A fitted model's guesses (not simulated directly):

Calculations on Mg(0001) on Si3N4(10−10) (β-silicon nitride structure) with ML-r2SCAN+rVV10 with HSE06 band edges yield an electron barrier of 3.12 eV.

With ML-r2SCAN+rVV10 with HSE06 band edges, we obtain for Mg2SiO4 (100) (olivine structure) covered by Pb (001) an electron barrier of 3.59 eV.

With ML-r2SCAN+rVV10 with HSE06 band edges, we obtain for V(110) on MgWO4(010) (wolframite structure) an electron barrier of 0.55 eV.

With ML-r2SCAN+rVV10 with HSE06 band edges, we obtain for CaO (110) (rock salt structure) covered by Au (111) an electron barrier of 2.85 eV.

Calculations on Ir(001) on AlF3(10−10) (rhombohedral trifluoride structure) with ML-r2SCAN+rVV10 with HSE06 band edges yield an electron barrier of 3.37 eV.

With ML-r2SCAN+rVV10 with HSE06 band edges, we obtain for SnO (001) (litharge structure) covered by RuAl (110) an electron barrier of -0.20 eV.

Calculations on LiF (001) (rock salt structure) covered by Hf (0001) with ML-r2SCAN+rVV10 with HSE06 band edges yield an electron barrier of 4.86 eV.

Calculations on Li2O (110) (antifluorite structure) covered by Pd (111) with ML-r2SCAN+rVV10 with HSE06 band edges yield an electron barrier of 4.14 eV.

Calculations on Al2O3 (11−20) (corundum structure) covered by CuAu (101) with ML-r2SCAN+rVV10 with HSE06 band edges yield an electron barrier of 3.50 eV.

With ML-r2SCAN+rVV10 with HSE06 band edges, we obtain for SnO2-terminated BaSnO3 (001) (cubic perovskite structure) covered by Pd (111) an electron barrier of 0.60 eV.

With ML-r2SCAN+rVV10 with HSE06 band edges, we obtain for Re(0001) on CaF2(111) (fluorite structure) an electron barrier of 3.70 eV.

Calculations on CoAl(110) on CaWO4(001) (scheelite structure) with ML-r2SCAN+rVV10 with HSE06 band edges yield an electron barrier of 1.23 eV.

With ML-r2SCAN+rVV10 with HSE06 band edges, we obtain for Pt(001) on LaPO4(001) (monazite structure) an electron barrier of 4.17 eV.

Calculations on Hf-terminated SrHfO3 (101) (orthorhombic perovskite structure) covered by Ga (010) with ML-r2SCAN+rVV10 with HSE06 band edges yield an electron barrier of 2.44 eV.

Calculations on LiF (110) (rock salt structure) covered by TiAl (101) with ML-r2SCAN+rVV10 with HSE06 band edges yield an electron barrier of 4.95 eV.

Calculations on Na2O (110) (antifluorite structure) covered by Pt (111) with ML-r2SCAN+rVV10 with HSE06 band edges yield an electron barrier of 1.41 eV.

Calculations on Li2CO3 (001) (zabuyelite structure) covered by Ag (001) with ML-r2SCAN+rVV10 with HSE06 band edges yield an electron barrier of 3.55 eV.

Calculations on In2O3 (0001) (corundum structure) covered by Ni (111) with ML-r2SCAN+rVV10 with HSE06 band edges yield an electron barrier of -0.13 eV.

With ML-r2SCAN+rVV10 with HSE06 band edges, we obtain for BaO (001) (rock salt structure) covered by Ru (0001) an electron barrier of 1.53 eV.

Calculations on LiTaO3 (11−20) (lithium niobate structure) covered by Os (0001) with ML-r2SCAN+rVV10 with HSE06 band edges yield an electron barrier of 1.81 eV.

Calculations on GaN (11−20) (wurtzite structure) covered by CuZn (110) with ML-r2SCAN+rVV10 with HSE06 band edges yield an electron barrier of 1.37 eV.

With ML-r2SCAN+rVV10 with HSE06 band edges, we obtain for Al2SiO5 (101) (andalusite structure) covered by Fe (110) an electron barrier of 2.75 eV.

Calculations on ZrO2 (101) (tetragonal zirconia structure) covered by Os (0001) with ML-r2SCAN+rVV10 with HSE06 band edges yield an electron barrier of 2.18 eV.

With ML-r2SCAN+rVV10 with HSE06 band edges, we obtain for LaInO3 (001) (orthorhombic perovskite structure) covered by Ir (111) an electron barrier of 1.94 eV.